KTaO3/SrSnO3 on PbSnO3(001); an ML model of a dielectric-dependent hybrid+SOC (remark: this method failed a lab check); hole barrier from the first layer into the second: 0.6 eV
non-crystalline indium-silicon (75 at.% In and 25 at.% Si); ML-r²SCAN with HSE06's shift (remark: a learned potential made the glass; this method failed a lab check); estimated Tauc gap: 0.8 eV
NaBa4B3N6 (Im-3m); ML-DFT (r2SCAN); mean electron mass: 0.5 m_e
tetragonal MgPd4Al5 (P4/mmm); ML-DFT (r2SCAN); plasma frequency: 6.3 eV
CaGe/c-BN(110) Schottky junction; ML-r²SCAN with HSE06 band edges (remark: this method failed a lab check); electron barrier: 1.7 eV
orthorhombic SrCo2In5 (Immm); ML-DFT (r2SCAN); shear modulus: 31 GPa
Zr2SnC (P63/mmc); ML-DFT (r2SCAN); energy of formation: -0.9 eV/atom
orthorhombic Ta3Nb4C7 (Pnnm); ML-DFT (r2SCAN); bulk modulus: 317 GPa
monolayer SnO on Cu(100); ML-r²SCAN+rVV10 with HSE06 band edges (remark: this method failed a lab check); electron barrier: 1.6 eV
CuIn3Al2Se2 (P-4m2); ML-r²SCAN and r²SCAN+rVV10; static permittivity: 18
KNdS2(10-14) [R-3m] on top of HgCdTe2(100) [P-4m2] [zincblende (110)], lattice match 2; ML-r²SCAN+rVV10 with HSE06 band edges (remark: 4f levels left out); valence offset (film less substrate): -1.2 eV
monolayer MoS2 on AuIn2(111); ML-r²SCAN+rVV10 with HSE06 band edges (remark: this method failed a lab check); electron barrier: 0.4 eV
tetragonal Sr5TaSi4 (P4/m), (3 1 0) face; ML-DFT (r2SCAN); work function: 2.7 eV
Ti5Se (C2/m); ML-PBEsol+SOC; phonon-limited resistivity at 300 K: 133 μΩ cm
Cu24Ga5 (I-43m), (110) surface; ML-DFT (r2SCAN); work function: 4.6 eV
La3Mg5Sc3Ge4 (Pnma), (001) surface; ML-DFT (r2SCAN); surface energy: 1.0 J/m2
Sr3AgSn3 (Imm2), (001) surface; ML-RPBE; adsorption energy of H by RPBE: 0.0 eV
monolayer arsenene on PtTe; ML-r²SCAN+rVV10 with HSE06 band edges (remark: this method failed a lab check); electron barrier: 1.1 eV
BaMgBeSb2O8 (P321), Cl on O's site, in the growth that favours it most; ML-r²SCAN with HSE06 band edges (remark: further charges may be stable); formation energy with Fermi level in mid gap: 1.2 eV
orthorhombic Sr2GeO4 (Pnma), (0 1 2) face; ML-DFT (r2SCAN); ionization energy: 4.8 eV
crystalline Zr3YN4 on an Al2O3 substrate; ML-DFT (r2SCAN) (remark: a learned potential made the glass; this method failed a lab check); effective work function: 3.0 eV
cubic CuFeCr4Se8 (F-43m); ML-DFT (r2SCAN); static permittivity: 16
orthorhombic CaHgO2 (Pmmn); ML-DFT (r2SCAN); electronic permittivity: 4.4
rhombohedral Sc6MoO12 (R-3); ML-DFT (r2SCAN); static permittivity: 40